Predictions of a model fitted to DFT for real and hypothetical materials (not simulated directly):

Nd4Zn3Sb8 [P-42m] by ML-DFT-r2SCAN → elastic modulus c11 118 GPa
Ni₂EuP₂ [P3₂21] by ML-r2SCAN and PBEsol+U → elastic modulus c11 182 GPa
Bi₃CaBa₃P₂ [P3̄] by ML-r2SCAN+rVV10 → elastic modulus c11 58 GPa
InFe₂C [P6₃/mmc] by ML-DFT-r2SCAN → elastic modulus c11 263 GPa